## Co6 In1 Pa3 Si12 in P-1, No. 2
ML-r2SCAN meta-GGA results
magnitude of the spin polarization at the Fermi level: 1.5 %

## Ca1 Co1 Ir1 Y1 in Pnma, No. 62
ML-r2SCAN meta-GGA results
magnitude of the spin polarization at the Fermi level: 0.3 %

## Cu19 Rh2 Sc6 in I-4, No. 82
ML-r2SCAN meta-GGA results
magnitude of the spin polarization at the Fermi level: 4.5 %

## Mn3 Pt1 in Fm-3m, No. 225
ML-r2SCAN meta-GGA results
magnitude of the spin polarization at the Fermi level: 29.0 %